Machine-learning estimates, not calculations

{"compound": "baddeleyite-type HfO2", "system": "S on the O site next to an Y atom occupying a Hf site", "method": "ML-predicted HSE06", "fixed-charge binding energy for S_O(+8) + Y_Hf(-1) → S_O–Y_Hf(+7) [eV]": 1.9}
{"compound": "wurtzite GaN", "system": "complex of a Be atom occupying a Ga site and Br at a N site", "method": "ML-HSE06", "pair binding energy (Be_Ga(-1) + Br_N(+2) → Be_Ga–Br_N(+1)) [eV]": 2.01}
{"compound": "bulk hexagonal BN", "system": "complex of substitutional chlorine on the nitrogen sublattice and zinc on the boron site", "method": "ML-estimated HSE06", "binding energy evaluated at the conduction band's bottom [eV]": 1.13}
{"compound": "zinc-blende GaAs", "space_group": "F-43m", "system": "complex of an extra, interstitial hydrogen atom and a Li_i interstitial", "method": "estimated HSE06", "binding energy of the complex formed via H_i(+1) + Li_i(+1) → H_i–Li_i(+2) [eV]": -0.23}